Neural-network predictions for real and hypothetical materials

monoclinic molybdenum difluoride dioxide [Cc] was studied in ML-HSE06, where its estimated spin-orbit-corrected direct band-gap energy equals 4.40 eV. monoclinic AgAlSeTe [Cc] was studied in ML-GW (G₀W₀@r²SCAN), where its estimated spin-orbit-corrected direct band-gap energy equals 2.27 eV.